| Crystal | Symmetry | Functional | Debye temperature (ΘD) [K] |
|---|---|---|---|
| orthorhombic Ga₂Li₄Zn | Cmcm | ML-r2SCAN | 386 |
| rhombohedral LiO₆Sr₃Tc | R3̄c | ML-r2SCAN | 446 |
| orthorhombic CoMgPd₂ | Pmmn | ML-r2SCAN | 317 |
| MnPtI4Cl2 | R3 | ML-r2SCAN+rVV10 | 138 |
| Y2PdPtO4 | Amm2 | ML-r2SCAN | 344 |
| YPd3Sn | I4mm | ML-r2SCAN | 206 |
| cubic Ge₂MgPaSi | P2₁3 | ML-r2SCAN | 286 |
| orthorhombic MnNi₆Sb | Pmm2 | ML-r2SCAN | 404 |
| orthorhombic Sb₂Zn | Pmn2₁ | ML-r2SCAN+rVV10 | 219 |
| orthorhombic Al₃Cu₂HfNiY₂ | Amm2 | ML-r2SCAN | 347 |
| Se5PdZn4 | P4/mmm | ML-r2SCAN | 229 |
| tetragonal CuNi₅SbSe₂ | I4̄m2 | ML-r2SCAN+rVV10 | 294 |
| monoclinic Rh₂RuTe₆ | C2/m | ML-r2SCAN | 286 |
| orthorhombic B₃LaO₇Sr | Cmme | ML-r2SCAN | 722 |
| PrNi2B2C | I4/mmm | ML-r2SCAN | 491 |
| tetragonal Hg₂TaZr | P4/mmm | ML-r2SCAN | 242 |
| orthorhombic GeNb₂S₄ | Pnnm | ML-r2SCAN | 384 |
| Ce5Ga3 | I4/mcm | ML-r2SCAN | 201 |
| tetragonal AgCu₂Se₄Si | I4̄2m | ML-r2SCAN | 217 |
| SrMoPt8B2 | P6/mmm | ML-r2SCAN | 256 |
| BaSrZn3P4Au3 | Pmm2 | ML-r2SCAN | 252 |
| triclinic O₂₄P₆Rh₂Si₃W | P1 | ML-r2SCAN+U | 482 |
| rhombohedral Ca₃Rh₄ | R3̄ | ML-r2SCAN | 269 |
| monoclinic Na₂O₈S₂Sn | P2₁/c | ML-r2SCAN+U | 312 |
| tetragonal Al₃BaIr | P4/nmm | ML-r2SCAN | 313 |
| tetragonal Al₂Co₃Mn₂Rh | P4̄m2 | ML-r2SCAN | 550 |
| orthorhombic OSb₂Sr₃ | Cmcm | ML-r2SCAN+rVV10 | 245 |
| Sc4AsP2 | Cmcm | ML-r2SCAN | 460 |
| orthorhombic InYZr₂ | Cmcm | ML-r2SCAN | 253 |
| Gd3ZrN4F | Pnma | ML-r2SCAN | 402 |
| CeThNi5B4 | C2/m | ML-r2SCAN | 414 |
| Nd2Mg4Al18Cu9Ni21 | P3m1 | ML-r2SCAN | 453 |